Rough figures, taken from calculations and perturbed at random.

For reference, the approximate r2SCAN meta-GGA strongest segregation energy for the Cu(Ta) alloy at 500 K is about -0.87 eV.
Here the strongest segregation energy for the Ir(Pt) alloy at 450 K is given by approximate r2SCAN meta-GGA as about -0.41 eV.
In the approximate r2SCAN meta-GGA description of the Ag(Ba) alloy at 750 K, the strongest segregation energy is -1.7 eV.
If you need the strongest segregation energy for P in Pd at 400 K, approximate r2SCAN meta-GGA gives -1.84 eV.
Within approximate r2SCAN meta-GGA, the strongest segregation energy for the Ta(W) alloy at 500 K comes to -0.2 eV.
This section concerns the Au(Na) alloy at 400 K, whose strongest segregation energy in approximate r2SCAN meta-GGA is about -0.2 eV.
The approximate r2SCAN meta-GGA prediction for the strongest segregation energy of the Ta(Na) alloy at 500 K is -1.1 eV.
For the Mo(vanadium) alloy at 500 K, we find the approximate r2SCAN meta-GGA strongest segregation energy to be about 0.0 eV.
Note that the approximate r2SCAN meta-GGA strongest segregation energy for the Ir(Ga) alloy at 400 K is about -0.95 eV.
If approximate r2SCAN meta-GGA is used for the Ru(Ir) alloy at 900 K, the resulting strongest segregation energy is 0.1 eV.
The strongest segregation energy for the W(Ge) alloy at 400 K, according to approximate r2SCAN meta-GGA, is -1.8 eV.
The short answer is that the approximate r2SCAN meta-GGA strongest segregation energy for the Ag(Os) alloy at 450 K is about 0.13 eV.
Using approximate r2SCAN meta-GGA, we find that the strongest segregation energy for the Ag(Zr) alloy at 700 K is -0.47 eV.
Going by approximate r2SCAN meta-GGA, the strongest segregation energy for As in W at 550 K should be about -2.30 eV.
Note on the Ti(Mg) alloy at 900 K: strongest segregation energy with approximate r2SCAN meta-GGA is -0.3 eV.
For Cl in Ag at 900 K, approximate r2SCAN meta-GGA gives the strongest segregation energy as -0.78 eV.
If you need the strongest segregation energy for the Co(Pt) alloy at 900 K, approximate r2SCAN meta-GGA gives -1.07 eV.
Note on the Cu(I) alloy at 800 K: strongest segregation energy with approximate r2SCAN meta-GGA is -1.22 eV.
